formula, symmetry, method, square of the maximum thickness-mode electromechanical coupling factor [%]
SmCa2H7, P41212, ML-r2SCAN, 0.00
Be3Al2S6, R3, ML-r2SCAN, 0.28
SrCaYSbO6, Pc, ML-r2SCAN, 0.40
yttrium orthophosphate, I-4, ML-r2SCAN, 1.05
BaNiF4, Cmc21, ML-PBEsol+U, 4.35
SrYAsS, C2, ML-r2SCAN+rVV10 and r2SCAN, 0.19
SrLuSi4N7, P63mc, ML-r2SCAN, 0.17
Y2Li2SeO3, Cm, ML-r2SCAN, 1.39